Estimated by a model fitted to DFT

Formula  Theory  Remark  Result
R-3m MoB2(10-11) on P42/mnm Ti2N(110)  ML-predicted r²SCAN+rVV10  -  work of separation per unit area 5.94 J m-2
cubic LaPb3(111) covered by hexagonal Ti2GaN(0001)  ML-predicted r²SCAN+rVV10  -  work of separation per unit area 2.8 J m-2
Re(0001)/CuAl2-structured W2B(101)  ML-predicted r²SCAN+rVV10  this method has passed no lab check, and failed one on pairs that react  interface separation energy 5.49 J m-2
tetragonal SrMoO4(001) covered by cubic Pb(100)  ML-predicted r²SCAN+rVV10  this method failed a lab check: work of separation  work of separation per unit area 0.36 J m-2
Ag(001) on MoO3(100) (molybdite structure)  ML-predicted r²SCAN+rVV10  this method failed a lab check: a work of adhesion's change between two substrates  interface separation energy 0.86 J m-2
Hf(0001)/fluorite-structured NiSi2(111)  ML-predicted r²SCAN+rVV10  this method has passed no lab check, and failed one on pairs that react  interface separation energy 3.67 J m-2
cubic Cu3VS4(100) covered by cubic RuAl(100)  ML-predicted r²SCAN+rVV10  this method failed a lab check: work of separation  work of separation per unit area 2.72 J m-2
rhombohedral NaLuS2(10-14) covered by orthorhombic Rb2Se3(110)  ML-predicted r²SCAN+rVV10  -  work of separation per unit area 0.39 J m-2
La(111) on Ti5Si3(10−10) (Mn5Si3 structure)  ML-predicted r²SCAN+rVV10  this method has passed no lab check, and failed one on pairs that react  interface separation energy 2.7 J m-2
hexagonal Ti3Al(0001) covered by trigonal Sb2Te(0001)  ML-predicted r²SCAN+rVV10  -  work of separation per unit area 1.84 J m-2
trigonal Ta2C(10-10) covered by cubic ThSe(100)  ML-predicted r²SCAN+rVV10  -  work of separation per unit area 3.26 J m-2
monoclinic LiTa3O8(110) covered by cubic C(100)  ML-predicted r²SCAN+rVV10  -  work of separation per unit area 1.26 J m-2
cubic CsAu(110) covered by cubic InAs(110)  ML-predicted r²SCAN+rVV10  -  work of separation per unit area 0.55 J m-2
hexagonal ZnS(0001)B covered by cubic Cs2TeBr6(111)  ML-predicted r²SCAN+rVV10  -  work of separation per unit area 0.25 J m-2
tetragonal Pb2ZrTiO6(110) [perovskite (100)] covered by tetragonal Ba2CaWO6(001)  ML-predicted r²SCAN+rVV10  -  work of separation per unit area 2.83 J m-2
tetragonal InGaSb2(100) [zincblende (110)] covered by tetragonal V3B2(100)  ML-predicted r²SCAN+rVV10  this method failed a lab check: work of separation  work of separation per unit area 2.45 J m-2
rhombohedral RbLuS2(10-14) covered by tetragonal RuO2(100)  ML-predicted r²SCAN+rVV10  this method failed a lab check: work of separation  work of separation per unit area 1.17 J m-2
orthorhombic Ga(001) covered by orthorhombic Ti6Ge5(011)  ML-predicted r²SCAN+rVV10  -  work of separation per unit area 2.49 J m-2
cubic LaPb3(110) covered by orthorhombic CaAg(111)  ML-predicted r²SCAN+rVV10  -  work of separation per unit area 1.33 J m-2
orthorhombic AlGaN2(010) [wurtzite (10-10)] covered by cubic ScS(100)  ML-predicted r²SCAN+rVV10  this method failed a lab check: work of separation  work of separation per unit area 1.43 J m-2
rhombohedral SrZrN2(10-14) covered by tetragonal InGaAs2(100) [zincblende (110)]  ML-predicted r²SCAN+rVV10  -  work of separation per unit area 0.8 J m-2
cubic C(111) covered by hexagonal Na3P(10-10)  ML-predicted r²SCAN+rVV10  -  work of separation per unit area 1.07 J m-2
cubic NbIr3(100) covered by cubic NbRh3(111)  ML-predicted r²SCAN+rVV10  -  work of separation per unit area 5.48 J m-2
cubic LaAlO3(110) covered by cubic Rh(100)  ML-predicted r²SCAN+rVV10  this method failed a lab check: work of separation  work of separation per unit area 1.78 J m-2
hexagonal WC(10-10) covered by hexagonal Zn(0001)  ML-predicted r²SCAN+rVV10  -  work of separation per unit area 2.02 J m-2
hexagonal Ca5P3O12F(11-20) covered by tetragonal TaP(001)  ML-predicted r²SCAN+rVV10  this method failed a lab check: work of separation  work of separation per unit area 1.48 J m-2
cubic BP(100) covered by cubic Al(100)  ML-predicted r²SCAN+rVV10  this method failed a lab check: work of separation  work of separation per unit area 2.54 J m-2
Fm-3m MgSe(100) on R-3m NaErS2(10-14)  ML-predicted r²SCAN+rVV10  -  work of separation per unit area 1 J m-2
tetragonal CuAu(110) covered by cubic NiSi2(110)  ML-predicted r²SCAN+rVV10  -  work of separation per unit area 2.59 J m-2
Pm-3m MgPd(100) on P63/mmc V2GaC(10-10)  ML-predicted r²SCAN+rVV10  -  work of separation per unit area 2.12 J m-2
tetragonal MgF2(100) covered by hexagonal LiPd(10-10)  ML-predicted r²SCAN+rVV10  this method failed a lab check: work of separation  work of separation per unit area 0.55 J m-2
orthorhombic LaRh(111) covered by hexagonal PtSn(10-10)  ML-predicted r²SCAN+rVV10  -  work of separation per unit area 2.22 J m-2